Estimated by a model fitted to DFT

Si-I, Na_i-O_i complex; ML-estimated HSE06; binding energy (attraction positive) for Na_i(+1) + O_i(0) → Na_i–O_i(+1) 0.35 eV
crystalline InGaZnO4, with Ga and Zn ordered in rows, substitutional Y on the Ga site with the In vacancy as its nearest neighbour; estimated HSE06; binding energy of the neutral pair 0.49 eV